The (011) facet of orthorhombic Cs2AgTaS4 (cesium silver tantalum sulfide) in #70 (from the bulk band edges) was studied in ML-r²SCAN+rVV10, where its ionization potential equals 4.5 eV. Within ML-DFT-HSE06, the (411) facet of cubic Sc3MoN4 (scandium molybdenum nitride) in #217 (from the bulk band edges) is found to have an ionization potential of 3.5 eV. The (010) surface of AgMgGaF6 in C2/c (from the bulk band edges) was studied in ML-DFT-HSE06, where its ionization potential equals 7.7 eV. monoclinic NaAu(IO3)4(100) in #14 (from the bulk band edges) was studied in ML-DFT-r2SCAN, where its ionization potential equals 7.7 eV. The (101) facet of tetragonal CsPb2Br5 (cesium lead bromide) in #140 (from the bulk band edges) was studied in ML-DFT-HSE06, where its ionization potential equals 7.0 eV. Within ML-DFT-HSE06, triclinic C14H26Cu2N4O10(010) in #2 (from the bulk band edges) is found to have an ionization potential of 6.3 eV. The (010) facet of monoclinic Ba2CrTaO6 (barium chromium tantalum oxide) in #14 (from the bulk band edges) was studied in ML-r²SCAN+U, where its ionization potential equals 5.6 eV. Within ML-r²SCAN+rVV10, orthorhombic copper germanate(001) in #51 (from the bulk band edges) is found to have an ionization potential of 7.1 eV. orthorhombic Li3TaSb8O16(010) in #21 (from the bulk band edges) was studied in ML-DFT-HSE06, where its ionization potential equals 6.1 eV. Within ML-DFT-r2SCAN, the (112) surface of HfGeO4 in I41/a (from the bulk band edges) is found to have an ionization potential of 8.1 eV. Within ML-DFT-r2SCAN, triclinic Ca2GaSb19O45(010) in #2 (from the bulk band edges) is found to have an ionization potential of 6.1 eV. orthorhombic AgIO2(100) in #44 (from the bulk band edges) was studied in ML-DFT-HSE06, where its ionization potential equals 6.0 eV. Within ML-DFT-HSE06, monoclinic Mg2Sn2SbN3(10-3) in #5 (from the bulk band edges) is found to have an ionization potential of 5.0 eV. Within ML-DFT-HSE06, the (100) facet of monoclinic Gd2Ni2Se5 (gadolinium nickel selenide) in #15 (from the bulk band edges) is found to have an ionization potential of 5.7 eV. The (010) facet of monoclinic Ba2LaPaO6 (barium lanthanum protactinium oxide) in #14 (from the bulk band edges) was studied in ML-DFT-HSE06, where its ionization potential equals 5.9 eV. Within ML-r²SCAN+rVV10, the (101) surface of Ge4(Sn2S6)3 in C2/m (from the bulk band edges) is found to have an ionization potential of 6.0 eV.